Ti2WC3 (space group P-3m1) | ML-r2SCAN | average volume per atom: 10.11 Å^3/atom
AgAuO<sub>6</sub>Ra<sub>4</sub> (space group P4/m) | ML-r2SCAN | vib. free energy (1000 K): -387 meV per atom
rhombohedral FGdO, Gd interstitial (Gd<sub>i</sub>) | ML-r2SCAN with HSE06 band edges (remark: further charges may be stable) | acceptor level (1-/0) below E<sub>c</sub>: 0.89 eV
Ba2AcPO6 (space group Cmc21) | ML-r2SCAN | largest longitudinal component of the piezoelectric stress tensor in any direction: 0.30 C/m²
MgO<sub>4</sub>Se (space group I4<sub>1</sub>/amd) | ML-r2SCAN | Θ<sub>D</sub>: 508 K
Ga<sub>4</sub>Hf<sub>3</sub>Ir<sub>3</sub>Zn<sub>10</sub> (space group Immm) | ML-r2SCAN | estimated E<sub>g</sub> (with SOC): 0.00 eV
Ba<sub>2</sub>MoO<sub>6</sub>Zr (space group Fm-3m) | ML-r2SCAN | energy separation to the next conduction band of the same spin: 1.08 eV
SbAsO3 (space group P21/c), N on As's site, in the growth that favours it most | ML-r2SCAN+rVV10 with HSE06 band edges (remark: further charges may be stable) | E<sub>form</sub> at the VBM (q = 0): 3.30 eV